the (100) monoclinic Y$_{3}$ScS$_{6}$ surface (P2$_{1}$/m, monoclinic) was studied in ML-r2SCAN+rVV10, where its surface energy γ equals 0.94 J/m2. amorphous Fe$_{69}$Ni$_{25}$B$_{6}$ was studied in ML-r2SCAN (remark: a learned potential made the glass), where its mass density ρ$_{m}$ equals 7.86 g/cm³.